Surrogate-model predictions

The Co interstitial in the first coordination shell of Ti substituting for Al in theta-Al2O3 (C2/m) was studied in ML-HSE06 (remark: shallow levels aren't counted), where its transition level above valence band (+1/0) equals 4.74 eV.
Within ML-HSE06, the 1NN complex of Ti at a site normally held by Hf with B on the Hf sublattice in m-HfO2 (remark: shallow levels aren't counted) is found to have a +2/+1 thermodynamic level (from VBM) of 0.3 eV.